1. tetragonal BaNa2Mn3N6 in I-42d: ML-DFT-r2SCAN magnetisation μ0M 0.02 T
2. orthorhombic SrY2Zn2B5Ir6 in P212121: ML-DFT-r2SCAN maximum plasma frequency 2.8 eV